These calculated values have been blurred a little, so none is exact

| compound | symmetry | system | method | remark | result |
|---|---|---|---|---|---|
| wurtzite ZnO | P6₃mc | Si incorporated on the Zn sublattice next to Si incorporated on the Zn sublattice (SiZn–SiZn) | approximate HSE06 | Si_Zn–Si_Zn(+4) may not be converged; at or just beyond a band edge in HSE06 | E(+4/+2) - E_VBM 2.31 eV |
| beta-Ga₂O₃ | C2/m | Mg incorporated on the Ga sublattice next to interstitial H (Mg_Ga–Hᵢ) | approximate HSE06 | - | association energy (positive = bound) for Mg_Ga⁰ + Hᵢ⁺¹ -> (Mg_Ga–Hᵢ)⁺¹ 0.58 eV |
| HfZrO4 | Pc | Ti on Hf's site next to Y on Zr's site, an ordered alloy | approximate HSE06 | - | association energy (positive = bound) for n-type limit, EF = Ec -0.2 eV |
| θ-Al₂O₃ | - | vacant Al site next to interstitial H (Va_Al–Hᵢ) | approximate HSE06 | - | association energy (positive = bound) for Va_Al⁻² + Hᵢ⁺¹ -> (Va_Al–Hᵢ)⁻¹ 2.76 eV |
| polar orthorhombic HfO₂ | - | Si hopping between interstitial positions, q = +4 | approximate r2SCAN | - | migration energy along [0 0 1] 1.37 eV |
| diamond cubic Si | Fd-3m | substitutional As dopant next to a substitutional Sn dopant (AsSi–SnSi) | approximate HSE06 | - | association energy (positive = bound) for EF = Ev + Eg/2 -0.17 eV |
| wurtzite AlN | - | Si incorporated on the Al sublattice next to a vacant N site (SiAl–VN) | approximate HSE06 | - | E(0/-1) - E_VBM 4.33 eV |
| wurtzite GaN | P6₃mc | Cd incorporated on the Ga sublattice next to a vacant Ga site (CdGa–VGa) | approximate HSE06 | Cd_Ga–v_Ga(-4) may not be converged; Cd_Ga–v_Ga can rearrange into a lower defect | association energy (positive = bound) for Cd_Ga⁻¹ + Va_Ga⁻³ -> (Cd_Ga–Va_Ga)⁻⁴ -1.11 eV |